Machine-learning estimates for materials that may not exist (not calculations):

Formula & Symmetry & System & Functional & Remark & Result \\
\hline
Hf₃Ge & Pm3̄n & - & ML-r2SCAN & without LO-TO splitting & highest phonon wavenumber at q = 0 (without LO–TO splitting) 173 cm-1 \\
Cu₃Au(111) in contact with lithium chloride (001) (rock salt type) & - & - & ML-r²SCAN+rVV10 & this method failed a lab check & work of separation 0.4 J/m2 \\
single-layer molybdenum ditelluride/molybdenum(100) interface & - & - & ML-r²SCAN+rVV10 & - & ideal work of separation (unrelaxed) 2.1 J/m2 \\
a-HfAlLaNbOx (Hf:Al:La:Nb = 41:35:16:8) & - & - & ML-r²SCAN+rVV10 & a learned potential made the glass & energy of formation ΔEf -3.5 eV atom⁻¹ \\
Mn₅Pd₁₀In₄Se(112̄0) slab & R3̄m & - & ML-r2SCAN & - & work function 4.4 eV \\
NaVP₂S₆ & Fdd2 & evaluated at temperature T = 300 K & ML-r²SCAN+rVV10 & - & lattice thermal conductivity without isotope scattering 1.1 W/mK \\
ScPSe₃S(010) slab & P1̄ & from the bulk band edges & ML-HSE06 & - & IP 6.6 eV \\
hcp thallium(0001)/bcc molybdenum(110) & - & - & ML-r²SCAN+rVV10 & this method failed a lab check & work of separation 2.2 J/m2 \\